Neural-network predictions for materials that may not exist.

[ML-r2SCAN meta-GGA] cubic Si21InB20 in Pm-3m, no. 221: interband ε2 (3 eV) = 11.3
[ML-r2SCAN meta-GGA] hexagonal Sc2Pt in P-62m, no. 189: interband ε2 (3 eV) = 8.9